According to ML-r2SCAN+rVV10, CsRbCdCl$_{4}$ (space group #107) has an effective hole mass of 1.87 m0.